Learned estimates of DFT results for possibly hypothetical materials:

ML-r2SCAN+rVV10 run on La(111) bonded to NaF(110) (remark: this method failed a lab check) finished: work of separation = 0.80 J m-2
ML-r²SCAN run on Ni in P63/mmc, Si at infinite dilution finished: solution energy relative to the elemental solute = -1.51 eV
ML-r2SCAN+rVV10 run on RbCaWN3 (132) surface in Cmcm finished: surface energy per unit area = 1.07 J m-2
ML-r²SCAN run on LaCrFeC2 in I-4m2, (116) surface finished: surface energy per unit area = 1.59 J m-2
ML-HSE run on LiPdSn2 in R3m finished: estimated band gap = 0.00 eV
ML-r2SCAN+U run on LaMn4CuSiO11 in P-1 finished: bulk modulus B0 = 141 GPa
ML-r²SCAN run on crystalline W3V on amorphous ZrO2 (remark: a learned potential made the glass; this method failed a lab check) finished: WF_eff = 3.94 eV
ML-r2SCAN+rVV10 run on F-43m AlSb(110) on C2/m TaAs2(20-1) (remark: this method failed a lab check) finished: work of separation = 1.23 J m-2
ML-r²SCAN run on crystalline MoVC2 on amorphous Al2O3 (remark: a learned potential made the glass; this method failed a lab check) finished: WF_eff = 4.34 eV
ML-r2SCAN, quasi-harmonic to first order run on Hf2RuBi2 in I4/mmm finished: direction-averaged linear expansion coefficient αL(300 K) computed with the r2SCAN functional = 12.1 10⁻⁶/K
ML-r²SCAN run on MgRhIn in Fdd2 finished: bulk modulus B0 = 103 GPa
ML-r2SCAN+rVV10 run on I4/mmm NbPd3(112) on C2/c CaGa4O7(100) (remark: this method failed a lab check) finished: work of separation = 2.47 J m-2